Machine-learning estimates, not calculations

Cu2O [Pn-3m], In on Cu's site next to a vacancy of O | surrogate DFT-HSE06 (remark: shallow levels aren't counted) | transition level above valence band (+1/0) 1.18 eV
alpha-Al2O3 [R-3c], La on Al's site next to Re on Al's site | ML-DFT-HSE06 (remark: shallow levels aren't counted) | transition level above valence band (+3/+2) 1.27 eV
InP, Sr_In-As_In complex | ML-DFT-HSE06 (remark: shallow levels aren't counted) | transition level above valence band (0/-1) 1.16 eV
polar orthorhombic HfO₂ [Pca2₁], Mg_Hf-As_O complex | ML-estimated DFT-HSE06 (remark: shallow levels aren't counted) | transition level above valence band (-2/-3) 3.16 eV
fluorite CaF₂, Liᵢ-V_F complex | ML-estimated DFT-HSE06 (remark: shallow levels aren't counted) | transition level above valence band (+1/0) 7.2 eV
molybdenite (MoS₂) [P6₃/mmc], Ba_Mo-Ag_Mo complex | estimated DFT-HSE06 (remark: shallow levels aren't counted) | transition level above valence band (0/-1) 0.4 eV
tetragonal HfSiO₄ [I4₁/amd], Ti_Hf-C_O complex | ML-predicted DFT-HSE06 (remark: shallow levels aren't counted) | transition level above valence band (+4/+3) 2.19 eV
2H-WSe2 [P63/mmc], As on W's site next to C on W's site | ML-predicted DFT-HSE06 (remark: shallow levels aren't counted) | transition level above valence band (-1/-2) 1.02 eV
Si, Zn_Si-Pd_Si complex | ML-DFT-HSE06 (remark: shallow levels aren't counted) | transition level above valence band (0/-1) 0.93 eV
MgO, Hf_Mg-C_O complex | surrogate DFT-HSE06 (remark: shallow levels aren't counted) | transition level above valence band (+4/+2) 1.36 eV
monoclinic ZrO2 [P21/c], Li on Zr's site next to interstitial K | ML-estimated DFT-HSE06 (remark: shallow levels aren't counted) | transition level above valence band (0/-2) 1.52 eV
ceria (CeO2) [Fm-3m], As on Ce's site next to Ba on Ce's site | ML-estimated DFT-HSE06 (remark: shallow levels aren't counted) | transition level above valence band (0/-1) 1.04 eV
4H-SiC, Pd_C-K_C complex | surrogate DFT-HSE06 (remark: shallow levels aren't counted) | transition level above valence band (-1/-2) 2.25 eV
zinc-blende GaAs [F-43m], Be on Ga's site next to interstitial Fe | ML-predicted DFT-HSE06 (remark: shallow levels aren't counted) | transition level above valence band (0/-1) 1.15 eV
monoclinic HfZrO₄ [Pc], Zn_Zr-La_Hf complex, chemically ordered alloy | ML-DFT-HSE06 (remark: shallow levels aren't counted) | transition level above valence band (+2/+1) 0.41 eV
Ge, Coᵢ-V_Ge complex | ML-DFT-HSE06 (remark: shallow levels aren't counted) | transition level above valence band (0/-1) 0.12 eV
alpha-quartz SiO₂, Se_O-Ga_Si complex | ML-predicted DFT-HSE06 (remark: shallow levels aren't counted) | transition level above valence band (+1/0) 2.25 eV
BN [F-43m], Ca on B's site next to Cu on B's site | estimated DFT-HSE06 (remark: shallow levels aren't counted) | transition level above valence band (0/-1) 1.24 eV
rutile TiO2 [P42/mnm], Br on O's site next to interstitial C | estimated DFT-HSE06 (remark: shallow levels aren't counted) | transition level above valence band (+1/0) 2.92 eV
ZnSe, Fᵢ-Be_Zn complex | ML-predicted DFT-HSE06 (remark: shallow levels aren't counted) | transition level above valence band (+1/0) 0.21 eV
β-Si₃N₄, Crᵢ-C_Si complex | ML-estimated DFT-HSE06 (remark: shallow levels aren't counted) | transition level above valence band (+1/0) 2.65 eV
GaN, Gaᵢ-Beᵢ complex | surrogate DFT-HSE06 (remark: shallow levels aren't counted) | transition level above valence band (+3/+2) 2.51 eV
hexagonal La₂O₃ [P3̄m1], Mnᵢ-Ge_La complex | ML-predicted DFT-HSE06 (remark: shallow levels aren't counted) | transition level above valence band (+6/+5) 0.82 eV
zinc-blende ZnS [F-43m], Ag on Zn's site next to As on Zn's site | ML-DFT-HSE06 (remark: shallow levels aren't counted) | transition level above valence band (+1/0) 0.26 eV
ZnO, V_Zn-Y_Zn complex | ML-estimated DFT-HSE06 (remark: shallow levels aren't counted) | transition level above valence band (0/-1) 0.74 eV
AlN, Mn_Al-As_N complex | ML-DFT-HSE06 (remark: shallow levels aren't counted) | transition level above valence band (+1/0) 1.65 eV
beta-Ga₂O₃, Cuᵢ-N_O complex | surrogate DFT-HSE06 (remark: shallow levels aren't counted) | transition level above valence band (+1/0) 2.31 eV
CdTe, Zn_Cd-Si_Te complex | ML-predicted DFT-HSE06 (remark: shallow levels aren't counted) | transition level above valence band (0/-2) 0.82 eV
α-quartz GeO2 [P3121], Br on O's site next to Nb on Ge's site | ML-predicted DFT-HSE06 (remark: shallow levels aren't counted) | transition level above valence band (+1/0) 4.76 eV
cubic Y₂O₃, Feᵢ-Mo_Y complex | ML-DFT-HSE06 (remark: shallow levels aren't counted) | transition level above valence band (+2/+1) 3.35 eV
tetragonal SnO, Mnᵢ-C_Sn complex | ML-DFT-HSE06 (remark: shallow levels aren't counted) | transition level above valence band (+3/+2) 0.23 eV
zinc blende SiGe [F4̄3m], Mnᵢ-As_Si complex, chemically ordered alloy | ML-DFT-HSE06 (remark: shallow levels aren't counted) | transition level above valence band (+2/+1) 0.47 eV